Calculated results with some random noise added

wurtzite GaN in P63mc, Be on Ga's site next to Sc on Ga's site / approximate DFT-HSE06 / binding energy (positive if they attract) (Fermi level at mid-gap) 0.25 eV
baddeleyite-type hafnium dioxide, (Sr_Hf + Ba_Hf) complex / approximate DFT-HSE06 (remark: the host may rearrange around Ba_Hf(0)) / binding energy (positive if they attract) (Ba_Hf(0) + Sr_Hf(-2) → Ba_Hf–Sr_Hf(-2)) 1.01 eV